Estimates for ideal, clean interfaces

1. Li(111)/Ag(111) interface: ML-estimated r2SCAN+rVV10 work of separation 1.62 J m-2
2. Cu(001) coating on HfSi(111) (FeB structure): ML-estimated r2SCAN+rVV10 (remark: this method has passed no lab check, and failed one on pairs that react) work of separation 3.01 J m-2